Estimates, from a fitted model

For each compound: ML-estimated melting point [K]; ML-estimated enthalpy of formation [eV/atom]; ML-estimated Hill shear modulus [GPa]; ML-estimated bulk modulus K [gigapascals]; ML-estimated thermal conductivity [W/(m K)]
tantalum niobium telluride Ta0.2862Nb4.4838Te4 = 1753 -0.45 42.2 77 3.6
Zr-Sn compound Zr2Sn3 = 1667 -0.62 56 98 11
zinc silicide Zn2Si = 991 -0.06 51 77 9
cesium potassium iron fluoride Cs2KFeF6 = 1046 -2.93 17.0 37.1 1.4
Zr0.96Ge0.04O2 = 2584 -3.75 89 188 5.9
beryllium mercury selenide BeHg3Se4 = 1109 -0.37 20.2 57 0.9
Ni-Sn compound NiSn2 = 1014 -0.24 36.6 96 52
Y5Cu3 = 1071 -0.23 13.5 56 3.9
S3Sc3Se2 = 1737 -2.00 34.1 61 3.9
H4Na4Pt = 786 -0.37 17.6 25.8 2.8
rubidium europium chloride Rb3EuCl6 = 979 -2.35 7.3 16.4 1.1
AgGaNaO6Re = 1060 -1.63 36.7 88 1.5
potassium lanthanum fluoride K2LaF5 (space group Pnma) = 1163 -3.75 20.4 42.2 1.7
Tl3Zn2In7S14 = 1079 -0.73 18.3 37.8 0.9
Na3NdH6 = 924 -0.41 24.4 32.9 2.6
ClO = 157 -0.15 4.23 6.7 2.3